Estimates, from a fitted model

compound | ML-estimated elastic constant C13 [GPa]
F$_{2}$ = 2.7
CoCF3 = 38
Fe0.99Mg0.01NO3 = 41
HTaO3 = 100
gallium lead oxide Ga$_{6}$Pb$_{2}$O$_{13}$ = 110
B$_{2}$GaNi$_{2}$Yb = 90
GdRe3O12 = 34
Sr$_{2}$Ni$_{0.75}$Zn$_{0.25}$MoO$_{6}$ = 110